Estimates for ideal, clean interfaces

Formula & Functional & Remark & Interfacial work of separation [J m-2] \\
\hline
P4/mmm MnPt(110) on Fd-3m YIr2(111) & estimated r2SCAN+rVV10 & - & 3.59 \\
film of NdRhO$_{3}$ (001) on Ba$_{2}$Bi$_{2}$O$_{5}$ (100) & estimated r2SCAN+rVV10 & - & 1.29 \\
film of Bi$_{12}$GeO$_{20}$ (100) on AgTaF$_{6}$ (001) & estimated r2SCAN+rVV10 & - & 0.79 \\
Fe (110) in contact with SrMoO$_{4}$ (001) (scheelite structure) & estimated r2SCAN+rVV10 & this method failed a lab check: a work of adhesion's change between two substrates & 1.18 \\